Approximate values: calculated results with some random noise added.

Note that the approximate r2SCAN ideal work of separation with unrelaxed surfaces for the amorphous alumina/crystalline TiAlN2 interface, with 7 O/nm² at the interface (remark: a learned potential made the glass) is 4.55 J/m2.
Note that the approximate r2SCAN interfacial segregation energy relative to bulk In0.5Ga0.5As for substitutional Si on the Al, Ga or In site at the In0.5Al0.5As/In0.5Ga0.5As(001) heterointerface (sheet concentration of 1.44×10¹⁴ atoms/cm²) is 0.03 eV.
According to approximate r2SCAN, the double acceptor level (-/2-) above Ev for C_O-Fe_Ga in beta-gallia (C2/m, #12) equals about 3.87 eV.
If you need the donor level (+/0) below Ec for Li_Zn-Li_Zn in InGaZnO4 (indium gallium zinc oxide) (P2/m, #10, ordered arrangement of the alloy atoms) (remark: the host may rearrange around Li_Zn–Li_Zn(+1); a lower state of Li_Zn–Li_Zn(+1) may be missing; the host may rearrange around Li_Zn–Li_Zn(0)), approximate HSE06 gives 2.44 eV.
Going by approximate HSE06+SOC, the conduction band discontinuity ΔEc (positive if higher in InAs0.9375P0.0625) for the In0.6875Al0.3125As/InAs0.9375P0.0625 heterojunction, pseudomorphic on InAs(001) should be about -0.34 eV.
Density functional theory with approximate r2SCAN puts the E_form(vacancy) for Ti migration by the vacancy mechanism in W (Im-3m, bcc, on W's site, paired with a vacancy of W) at about 3.6 eV.
What does approximate LDA (VASP, on a learned potential's structure, mesh ang: 32) give for the E_seg per defect of the Ir Σ5(210) GB with interstitial P (site 1) and interstitial B (site 2) in a 2× supercell? -1.56 eV.
Note that the approximate r2SCAN ideal work of separation with unrelaxed surfaces for BePd on amorphous ZrO2 (remark: a learned potential made the glass) is 2.72 J/m2.
Within the approximate r2SCAN+rVV10 with HSE06 band edges approximation, the n-type barrier height for Fm-3m GdSb(100) on F-43m AlSb(100) (remark: this method failed a lab check: a barrier's change between two metals on one substrate; 4f levels left out) takes the value 1.3 eV.
The value we adopt for the approximate HSE06 three-dimensional migration energy of N interstitial migration in wurtzite beryllia (P6_3mc, #186, 3- charge state) is about 3.2 eV.
At the approximate HSE06+SOC level, the conduction band discontinuity ΔEc (positive if higher in InAs) for the aluminum antimonide/indium arsenide heterojunction, pseudomorphic on In0.25Ga0.75Sb(001) is -1.7 eV.
